| formula | method | remark | density [g/cm³] |
|---|---|---|---|
| amorphous SiTeS (atomic ratio Si:Te:S = 53:12:35) | ML-r²SCAN+rVV10 | a learned potential made the glass | 2.6 |